amorphous Ge22Si35Te33S10
functional: ML-r²SCAN+rVV10
remark: a learned potential made the glass
formation energy: 0.0 eV/atom

SrLiMn3ZnBi3O3 in No. 29
functional: ML-DFT-HSE06
predicted band gap: 0.2 eV